Estimated by a model fitted to DFT

Compound  Method  Remark  Work of separation [J/m^2]
Mo(110) [Im-3m] with an Au(100) [Fm-3m] overlayer  ML-r2SCAN+rVV10  -  3.8
PbTe(111) [Fm-3m] with an Y2SiO5(11-1) [C2/c] overlayer  ML-r2SCAN+rVV10  -  0.7
CuAlS2(110) [I-42d] with an IrGe4(10-11) [P3121] overlayer  ML-r2SCAN+rVV10  this method failed a lab check: work of separation  0.7
Cu2CdSiSe4(110) [Pmn21] with an Ag3PSe4(110) [Pmn21] overlayer  ML-r2SCAN+rVV10  -  0.5
Te2SO7(110) [Pmn21] with a TaSb2(10-1) [C2/m] overlayer  ML-r2SCAN+rVV10  this method failed a lab check: work of separation  0.4
TaAs2(20-1) [C2/m] with a LaSn3(100) [Pm-3m] overlayer  ML-r2SCAN+rVV10  -  1.9
HfN(100) [Fm-3m] with a NbRu(101) [P4/mmm] overlayer  ML-r2SCAN+rVV10  -  3.1
TeO2(101) [P41212] with a TaN(100) [Fm-3m] overlayer  ML-r2SCAN+rVV10  this method failed a lab check: work of separation  2.2
CdZnTe2(100) [P-4m2] [zincblende (110)] with a Mn5Ge3(10-10) [P63/mcm] overlayer  ML-r2SCAN+rVV10  this method failed a lab check: work of separation  0.9
Ru5Si3(010) [Pbam] with a PrHg(110) [Pm-3m] overlayer  ML-r2SCAN+rVV10  -  3.4
Pnnm CrB4(101) on Pm-3m NbRh3(100)  ML-r2SCAN+rVV10  -  5
CoSi2(110) [Fm-3m] with a ZrTe(10-10) [P-6m2] overlayer  ML-r2SCAN+rVV10  -  1.1